Properties predicted by machine learning for known or invented materials (not first-principles results).

Sm3N2 in P-3m1, (10-11) surface | ML-r2SCAN+D4 | electron work function: 2.73 eV
triclinic P2Te3O11 in No. 2 | ML-r2SCAN and r2SCAN+rVV10 | static dielectric constant ε0: 16.1